At the ML-HSE06 level, a (001)-oriented surface of ZrV4O12 (C2) (from the bulk band edges) shows an IP of 9.86 eV.
At the ML-r2SCAN level, the (110) surface of GaGeSbO6 (P42nm) (from the bulk band edges) shows an IP of 8.40 eV.
At the ML-HSE06 level, a (10-1)-oriented surface of Sn3H6F7NaO2 (C2/c) (from the bulk band edges) shows an IP of 6.70 eV.
According to ML-r2SCAN+U, the (110) surface of CsNbB2O6 (Pmn21) (from the bulk band edges) has an IP of 6.27 eV.
At the ML-r2SCAN level, a (10-1)-oriented surface of SrLa2TiO6 (P2_1/c) (from the bulk band edges) shows an IP of 5.23 eV.
At the ML-HSE06 level, a (11-1)-oriented surface of Bi4TeS5 (C2/m) (from the bulk band edges) shows an IP of 5.62 eV.
According to ML-HSE06, a (11-1)-oriented surface of BiInTe3 (P2_1/m) (from the bulk band edges) has an IP of 5.49 eV.
At the ML-HSE06 level, a (10-14)-oriented surface of Ba3MgRuO6 (R-3c) (from the bulk band edges) shows an IP of 3.37 eV.